This document contains no calculations or measurements, only machine-learned estimates of what each named method would give. Some random noise has been added.

Method: ML-estimated HSE06 hybrid DFT; property: trapping energy (energy released when the neutral cluster binds one more neutral interstitial); structure: a single Zn4V defect in diamond cubic Si after capturing an interstitial chlorine atom; value: about 5.2 eV.
Note that the ML-estimated HSE06 hybrid DFT E<sub>bind</sub> (positive = bound) for neutral defects for the Pd-Re pair (Pd<sub>Si</sub>–Re<sub>Si</sub>) in zinc blende Si<sub>0.5</sub>Ge<sub>0.5</sub> (atomically ordered alloy) is 0.97 eV.
ML-estimated HSE06 hybrid DFT predicts the binding energy E_b for neutral defects (energy cost of separating the pair) for C on As's site next to interstitial Ag in zinc-blende GaAs (F-43m) to be about 1.2 eV.
The ML-estimated HSE06 hybrid DFT value of the E_bind (positive if bound) for neutral defects for a W–Ta defect pair (W(Si)–Ta(i)) in zinc-blende Si0.5Ge0.5 (#216, chemically ordered alloy) is 2.3 eV.
